Estimates for ideal, clean interfaces

{"compound": "tetragonal KrF₂(101) covered by full-Heusler Co₂MnSn(111)", "method": "estimated r2SCAN+rVV10", "remark": "this method failed a lab check: work of separation", "ideal work of separation (W_sep) [J/m²]": 4}
{"compound": "pyrite-type PtAs₂(100) covered by inverse perovskite Ti₃AlN(110)", "method": "estimated r2SCAN+rVV10", "remark": "this method failed a lab check: work of separation", "ideal work of separation (W_sep) [J/m²]": 3.5}
{"compound": "rhombohedral Cs₂O(0001) covered by tetragonal Ga₂Te₅(100)", "method": "estimated r2SCAN+rVV10", "ideal work of separation (W_sep) [J/m²]": 0.4}
{"compound": "full-Heusler Co₂FeAl(100) covered by tetragonal MnIr(112)", "method": "estimated r2SCAN+rVV10", "ideal work of separation (W_sep) [J/m²]": 4.3}
{"compound": "hexagonal Nb₂AlC(0001) covered by hexagonal Ta₄AlC₃(0001)", "method": "estimated r2SCAN+rVV10", "ideal work of separation (W_sep) [J/m²]": 6}
{"compound": "tetragonal CoPt(101) covered by tetragonal ZrAl₃(101)", "method": "estimated r2SCAN+rVV10", "ideal work of separation (W_sep) [J/m²]": 3.6}
{"compound": "cubic CaSe(100) covered by hexagonal AlN(101̄0)", "method": "estimated r2SCAN+rVV10", "ideal work of separation (W_sep) [J/m²]": 0.8}
{"compound": "cubic PbS(100) covered by body-centered cubic Na(110)", "method": "estimated r2SCAN+rVV10", "remark": "this method failed a lab check: work of separation", "ideal work of separation (W_sep) [J/m²]": 0.6}
{"compound": "cubic Sc₂O₃(100) covered by CsCl-type TiRe(100)", "method": "estimated r2SCAN+rVV10", "remark": "this method failed a lab check: work of separation", "ideal work of separation (W_sep) [J/m²]": 1.7}
{"compound": "rutile-type RuO₂(110) covered by CsCl-type TiTc(100)", "method": "estimated r2SCAN+rVV10", "ideal work of separation (W_sep) [J/m²]": 6.1}
{"compound": "tetragonal Ta₂Se(001) covered by tetragonal NbTe₄(100)", "method": "estimated r2SCAN+rVV10", "ideal work of separation (W_sep) [J/m²]": 0.4}
{"compound": "C49 ZrSi₂(010) covered by orthorhombic VB(010)", "method": "estimated r2SCAN+rVV10", "ideal work of separation (W_sep) [J/m²]": 4.9}
{"compound": "Ca(111) on MgAl2O4(001) (spinel structure)", "method": "estimated r2SCAN+rVV10", "remark": "this method failed a lab check: a work of adhesion's change between two substrates", "separation work [J/m²]": 0.6}
{"compound": "spinel MgSc₂S₄(100) covered by trigonal Er₂O₂Se(011̄1)", "method": "estimated r2SCAN+rVV10", "ideal work of separation (W_sep) [J/m²]": 0.7}
{"compound": "cubic Cu₃TaSe₄(110) covered by cubic Fe₃O₄(100)", "method": "estimated r2SCAN+rVV10", "remark": "this method failed a lab check: work of separation", "ideal work of separation (W_sep) [J/m²]": 0.7}
{"compound": "full-Heusler Co₂FeAl(110) covered by D03 Fe₃Si(110)", "method": "estimated r2SCAN+rVV10", "ideal work of separation (W_sep) [J/m²]": 5.1}
{"compound": "trigonal Ag₂F(011̄1) covered by hexagonal Pt₂Ge(112̄1)", "method": "estimated r2SCAN+rVV10", "ideal work of separation (W_sep) [J/m²]": 1.7}
{"compound": "B2 PrCd(110) covered by cubic Mo₃Ga(110)", "method": "estimated r2SCAN+rVV10", "ideal work of separation (W_sep) [J/m²]": 3.1}
{"compound": "orthorhombic MoO₃(100) covered by cubic AlAs(110)", "method": "estimated r2SCAN+rVV10", "ideal work of separation (W_sep) [J/m²]": 0.9}
{"compound": "rhombohedral HgIn(101̄4) covered by tetragonal TaMoN(001)", "method": "estimated r2SCAN+rVV10", "ideal work of separation (W_sep) [J/m²]": 1.3}
{"compound": "pyrochlore Bi₂Ru₂O₇(111) covered by CuAu-type NbIr(101)", "method": "estimated r2SCAN+rVV10", "ideal work of separation (W_sep) [J/m²]": 3.2}
{"compound": "D8m W₅Si₃(110) covered by hexagonal Pr(0001)", "method": "estimated r2SCAN+rVV10", "ideal work of separation (W_sep) [J/m²]": 3.2}
{"compound": "Au(001)/tetragonal zirconia-type ZrO₂(101) interface", "method": "estimated r2SCAN+rVV10", "remark": "this method failed a lab check: a work of adhesion's change between two substrates", "separation work [J/m²]": 0.7}
{"compound": "zircon-type TaBO₄(110) covered by orthorhombic Cr₃C₂(101)", "method": "estimated r2SCAN+rVV10", "remark": "this method failed a lab check: work of separation", "ideal work of separation (W_sep) [J/m²]": 1.8}